a-Ge-As-Te (28 at.% As and 22 at.% Te, balance Ge); ML-r2SCAN+rVV10 (remark: a learned potential made the glass); energy of formation ΔEf 0.1 eV per atom
amorphous S66Al17Bi17 oxide; ML-r2SCAN+rVV10 (remark: a learned potential made the glass); energy of formation ΔEf -1.9 eV per atom
amorphous zinc silicon gallium lanthanum oxide (Si/(Zn+Si+Ga+La) = 0.15, Ga/(Zn+Si+Ga+La) = 0.08, La/(Zn+Si+Ga+La) = 0.06); ML-r2SCAN+rVV10 (remark: a learned potential made the glass); energy of formation ΔEf -2.1 eV per atom
amorphous tantalum tellurium oxide (Te/(Ta+Te) = 0.31); ML-r2SCAN+rVV10 (remark: a learned potential made the glass); energy of formation ΔEf -2.5 eV per atom
amorphous Ge23S47Te30; ML-r2SCAN+rVV10 (remark: a learned potential made the glass); energy of formation ΔEf -0.1 eV per atom
amorphous Fe74Co11P8W7; ML-DFT-r2SCAN (remark: a learned potential made the glass); energy of formation ΔEf 0.1 eV per atom
a-SiC (atomic ratio Si:C = 91:9, 2.355 g/cm3); ML-r2SCAN+rVV10 (remark: a learned potential made the glass); energy of formation ΔEf 0.3 eV per atom
amorphous silicon zirconium boron oxide (Zr/(Si+Zr+B) = 0.44, B/(Si+Zr+B) = 0.05); ML-r2SCAN+rVV10 (remark: a learned potential made the glass); energy of formation ΔEf -3.2 eV per atom